Estimated by a model fitted to DFT

Calculations on orthorhombic RuAs$_2$(001) on a 6H SiC(0001)B substrate with ML-predicted r2SCAN+rVV10 yield a work of separation W$_{sep}$ of 3.43 J m⁻².
Calculations on hexagonal Ti$_2$AlC(0001) on a cubic VRh$_3$(100) substrate with ML-predicted r2SCAN+rVV10 yield a work of separation W$_{sep}$ of 5.51 J m⁻².
Calculations on cubic YbPd(111) on a cubic NbO(100) substrate with ML-predicted r2SCAN+rVV10 yield a work of separation W$_{sep}$ of 3.1 J m⁻².
Calculations on tetragonal Ba$_2$HfS$_4$(110) on a tetragonal Sr$_4$P$_2$O(110) substrate with ML-predicted r2SCAN+rVV10 yield a work of separation W$_{sep}$ of 0.9 J m⁻².
Calculations on tetragonal Zr$_2$Ni(110) on a rhombohedral RbYS$_2$(10$\bar{1}$4) substrate with ML-predicted r2SCAN+rVV10 (remark: this method failed a lab check: work of separation) yield a work of separation W$_{sep}$ of 1.32 J m⁻².
With ML-predicted r2SCAN+rVV10, we obtain for tetragonal CoPt(101) on a cubic HfMo$_2$(111) substrate a work of separation W$_{sep}$ of 5.02 J m⁻².
With ML-predicted r2SCAN+rVV10, we obtain for cubic SrMg(111) on a rhombohedral La$_2$GeI$_2$(0001) substrate (remark: this method failed a lab check: work of separation) a work of separation W$_{sep}$ of 0.56 J m⁻².
With ML-predicted r2SCAN+rVV10, we obtain for hexagonal CdS(11$\bar{2}$0) on an InSe(0001) [P$\bar{6}$m2] substrate a work of separation W$_{sep}$ of 0.21 J m⁻².